magnesium oxide (110) covered by chromium (110)
functional: ML-r²SCAN+rVV10 with HSE06 band edges
Schottky barrier to the conduction band: 2.53 eV

tungsten trioxide (010) covered by cobalt aluminide (110)
functional: ML-r²SCAN+rVV10 with HSE06 band edges
Schottky barrier to the conduction band: -0.10 eV

sodium tantalate (001) covered by silver (111)
functional: ML-r²SCAN+rVV10 with HSE06 band edges
Schottky barrier to the conduction band: 0.27 eV

Ir(111) on In2O3(11−20) (corundum structure)
functional: ML-r²SCAN+rVV10 with HSE06 band edges
Schottky barrier to the conduction band: -0.07 eV

Cu3Au(111) on MgWO4(−111) (wolframite structure)
functional: ML-r²SCAN+rVV10 with HSE06 band edges
Schottky barrier to the conduction band: 0.84 eV

hafnium silicate (101) covered by osmium (0001)
functional: ML-r²SCAN+rVV10 with HSE06 band edges
Schottky barrier to the conduction band: 3.99 eV

lithium tantalate (11−20) covered by AgMg (110)
functional: ML-r²SCAN+rVV10 with HSE06 band edges
Schottky barrier to the conduction band: 0.80 eV

magnesium silicon nitride (100) covered by Cu3Au (111)
functional: ML-r²SCAN+rVV10 with HSE06 band edges
Schottky barrier to the conduction band: 3.42 eV

niobium pentoxide (100) covered by aluminum (111)
functional: ML-r²SCAN+rVV10 with HSE06 band edges
Schottky barrier to the conduction band: 0.34 eV

tantalum pentoxide (110) covered by osmium (0001)
functional: ML-r²SCAN+rVV10 with HSE06 band edges
Schottky barrier to the conduction band: 1.94 eV

lanthanum aluminate (11−20) covered by CuZn (110)
functional: ML-r²SCAN+rVV10 with HSE06 band edges
Schottky barrier to the conduction band: 1.59 eV

lithium fluoride (110) covered by thallium (0001)
functional: ML-r²SCAN+rVV10 with HSE06 band edges
Schottky barrier to the conduction band: 5.68 eV

Zr-terminated strontium zirconate (101) covered by chromium (110)
functional: ML-r²SCAN+rVV10 with HSE06 band edges
Schottky barrier to the conduction band: 1.47 eV

barium tungstate (001) covered by vanadium (110)
functional: ML-r²SCAN+rVV10 with HSE06 band edges
Schottky barrier to the conduction band: 1.39 eV

lithium tantalate (10−10) covered by sodium (110)
functional: ML-r²SCAN+rVV10 with HSE06 band edges
Schottky barrier to the conduction band: 0.36 eV

BaO-terminated barium zirconate (001) covered by nickel (111)
functional: ML-r²SCAN+rVV10 with HSE06 band edges
Schottky barrier to the conduction band: 1.82 eV

lanthanum scandate (010) covered by indium (101)
functional: ML-r²SCAN+rVV10 with HSE06 band edges
Schottky barrier to the conduction band: 2.49 eV

zinc blende-type silicon carbide (110) covered by palladium (111)
functional: ML-r²SCAN+rVV10 with HSE06 band edges
Schottky barrier to the conduction band: 0.89 eV

aluminum nitride (11−20) covered by tungsten (110)
functional: ML-r²SCAN+rVV10 with HSE06 band edges
Schottky barrier to the conduction band: 2.68 eV

YLF (112) covered by lead (111)
functional: ML-r²SCAN+rVV10 with HSE06 band edges
Schottky barrier to the conduction band: 3.74 eV

gallium phosphate (01−12) covered by gold (111)
functional: ML-r²SCAN+rVV10 with HSE06 band edges
Schottky barrier to the conduction band: 2.81 eV

lithium fluoride (001) covered by rhodium (111)
functional: ML-r²SCAN+rVV10 with HSE06 band edges
Schottky barrier to the conduction band: 6.52 eV

Sb(0001) on LiCl(001) (rock salt structure)
functional: ML-r²SCAN+rVV10 with HSE06 band edges
Schottky barrier to the conduction band: 4.22 eV

beryllium oxide (10−10) covered by yttrium (0001)
functional: ML-r²SCAN+rVV10 with HSE06 band edges
Schottky barrier to the conduction band: 4.17 eV

rutile-type silica (110) covered by rhenium (0001)
functional: ML-r²SCAN+rVV10 with HSE06 band edges
Schottky barrier to the conduction band: 3.70 eV

Pd(111) on LaPO4(001) (monazite structure)
functional: ML-r²SCAN+rVV10 with HSE06 band edges
Schottky barrier to the conduction band: 3.96 eV

α-cristobalite-type silica (001) covered by aluminum (111)
functional: ML-r²SCAN+rVV10 with HSE06 band edges
Schottky barrier to the conduction band: 2.81 eV

calcium titanate (100) covered by CuZn (110)
functional: ML-r²SCAN+rVV10 with HSE06 band edges
Schottky barrier to the conduction band: 0.22 eV

Rh(111) on Zr-ended CaZrO3(010) (orthorhombic perovskite structure)
functional: ML-r²SCAN+rVV10 with HSE06 band edges
Schottky barrier to the conduction band: 2.71 eV

lanthanum oxychloride (001) covered by nickel monoaluminide (110)
functional: ML-r²SCAN+rVV10 with HSE06 band edges
Schottky barrier to the conduction band: 2.30 eV

potassium bromide (110) covered by titanium nitride (001)
functional: ML-r²SCAN+rVV10 with HSE06 band edges
Schottky barrier to the conduction band: 1.32 eV

lithium fluoride (001) covered by cadmium (0001)
functional: ML-r²SCAN+rVV10 with HSE06 band edges
Schottky barrier to the conduction band: 5.93 eV